{"compound": "Y2Pd2In", "space_group": "P4/mbm, #127", "method": "ML-r²SCAN", "density of states at the Fermi energy including spin-orbit interaction [per eV per atom]": 0.552}